IIRC the ML-estimated thermal conductivity of Sn0.4Ge1.6O4 is around 22.7 W m⁻¹ K⁻¹.
IIRC the ML-estimated a lattice parameter of Tb4SnCd (F-43m) is around 8.6 Å.
IIRC the ML-estimated elastic constant C33 of Mg0.0128Sc0.0312Hf0.044Al0.912N is around 363 GPa.
IIRC the ML-estimated electrical resistivity of BaAl4Ge2Au (R-3m) is around 900 μΩ-cm.